Surrogate-model predictions for known or invented materials (not simulated directly)

When rhombohedral Cd3Sc8GeS16 (R3m) is calculated with ML-DFT (r2SCAN), the shear modulus is 24 GPa.

When orthorhombic GeCoAs (Pnma) is calculated with ML-DFT (r2SCAN), the shear modulus is 93 GPa.

We ran ML-DFT (r2SCAN) on orthorhombic Pd2TiSi (Cmcm) and found that its shear modulus is 62 GPa.

We ran ML-r2SCAN+U on orthorhombic CaCrGaNiF10 (Immm) and found that its shear modulus is 38 GPa.